Estimated by a model fitted to DFT

{"formula": "anatase titanium dioxide", "case": "chromium interstitial migration, q=+2", "xc": "surrogate DFT-HSE06", "migration barrier [eV]": 1.05}
{"formula": "InGaZnO4", "sg": "P2/m", "case": "Fe on Zn's site next to a vacancy of Ga, an ordered alloy", "xc": "ML-DFT-HSE06", "binding energy (Fe_Zn^{+} + V_Ga^{2-} → (Fe_Zn–V_Ga)^{-}, energy cost of separating the pair) [eV]": 1.13}
{"formula": "molybdenite (molybdenum disulfide)", "sg": "#194", "case": "beryllium–bromine complex (Be_i–Br_S)", "xc": "ML-predicted DFT-HSE06", "remark": "shallow levels aren't counted", "(3+/2+) charge transition level above the VBM [eV]": 0.46}
{"formula": "YOF", "sg": "R-3m", "case": "C migration by the interstitial mechanism, rhombohedral, charge 0", "xc": "estimated DFT-r2SCAN", "migration barrier [eV]": 1.82}
{"formula": "calcium fluoride", "sg": "#225", "case": "vacancy–aluminum complex (V_Ca–Al_Ca)", "xc": "surrogate DFT-HSE06", "binding energy (Al_Ca^{+} + V_Ca^{-} → (Al_Ca–V_Ca)^{0}, energy cost of separating the pair) [eV]": 0.81}
{"formula": "bixbyite scandium oxide", "case": "beryllium interstitial migration, q=+2", "xc": "ML-predicted DFT-r2SCAN", "migration barrier [eV]": 1.79}
{"formula": "monoclinic zirconia", "case": "tin interstitial migration, q=+2", "xc": "surrogate DFT-r2SCAN", "migration barrier [eV]": 2.42}
{"formula": "zinc-blende aluminum arsenide", "case": "beryllium interstitial migration, q=+2", "xc": "ML-estimated DFT-r2SCAN", "migration barrier [eV]": 0.49}
{"formula": "diamond-cubic germanium", "sg": "#227", "case": "oxygen–bismuth complex (O_i–Bi_Ge)", "xc": "ML-predicted DFT-HSE06", "binding energy (neutral pair from neutral constituents, energy cost of separating the pair) [eV]": 0.01}
{"formula": "m-hafnium oxide", "case": "scandium–phosphorus complex (Sc_Hf–P_O)", "xc": "ML-estimated DFT-HSE06", "remark": "shallow levels aren't counted", "(6+/4+) charge transition level above the VBM [eV]": 1.37}
{"formula": "bixbyite indium oxide", "case": "copper–silicon complex (Cu_i–Si_In)", "xc": "ML-DFT-HSE06", "binding energy (neutral pair from neutral constituents, energy cost of separating the pair) [eV]": 0.36}
{"formula": "zinc-blende boron arsenide", "case": "ruthenium interstitial migration, q=0", "xc": "surrogate DFT-r2SCAN", "migration barrier [eV]": 1.76}